Approximate values: calculated results with some random noise added.

Checked the approximate HSE06 with spin–orbit coupling segregation energy from the bulk for Ga for Si in plane 2 (site 4, with 1 Ti and 4 Si as neighbours) at a contact of amorphous Ti0.33Si0.67 on Si, sample 2 and got about -1.4 eV.
With exchange and correlation described by approximate r2SCAN (VASP, relaxed), the segregation energy from the bulk for the B dopant occupying Si site 1 in layer 2 of an amorphous Ti0.50(Si,Ge)0.50 contact to Si0.5Ge0.5 (1 Ge and 3 Si nearest neighbors, sample 13) is -0.1 eV.
For reference, the approximate r2SCAN (VASP, relaxed, k points: 4, spin orbit: False) segregation energy from the bulk for substitutional Sb on Si site 1 of plane 4, with 4 Si nearest neighbors, in sample 1 of an amorphous Ni0.50Si0.50 contact to Si is about -0.23 eV.
With exchange and correlation described by approximate r2SCAN (VASP, relaxed), the segregation energy from the bulk for the Se-doped a-Ti0.50(Si,Ge)0.50/Si0.5Ge0.5 contact (sample 4, dopant on Ge site 3 of the film, next to 4 Ti, 2 Ge and 1 Si) is -2.32 eV.
In this work, the segregation energy from the bulk for Se for Si in the film (site 13, with 6 Ti and 1 Si as neighbours) at a contact of amorphous Ti0.50Si0.50 on Si, sample 8 at the approximate r2SCAN (VASP, unrelaxed, cutoff ev: 450, datasets: semicore, k points: 2) level is -2.5 eV.
For a-Ti0.33(Si,Ge)0.67/Si0.5Ge0.5 interface model 3 with P_Ge in plane 2 (site 3, first shell of 1 Ge and 3 Si), the segregation energy from the bulk expected from approximate HSE06 with spin–orbit coupling is -1.23 eV.
Q: What is the approximate HSE06 with spin–orbit coupling segregation energy from the bulk for an amorphous Ti0.50Si0.50 contact on Si (sample 17) with B at void site 1 of the film, next to 1 Ti and 6 Si atoms? A: about -0.3 eV.
What does approximate HSE06 with spin–orbit coupling give for the segregation energy from the bulk of Se for Ge in the film (site 3, with 4 Ti and 3 Si as neighbours) at a contact of amorphous Ti0.50(Si,Ge)0.50 on Si0.5Ge0.5, wide sample 3? -1.75 eV.
Note that the approximate r2SCAN (VASP, relaxed) segregation energy from the bulk for the P dopant occupying Si site 1 in layer 3 of an amorphous Ti0.50(Si,Ge)0.50 contact to Si0.5Ge0.5 (2 Ge and 2 Si nearest neighbors, sample 1) is about -0.1 eV.
Note on B in a void of the film (site 1, with 3 Ti and 5 Ge as neighbours) at a contact of amorphous Ti0.50Ge0.50 on Ge, sample 2: segregation energy from the bulk with approximate r2SCAN (VASP, relaxed) is about 0.15 eV.
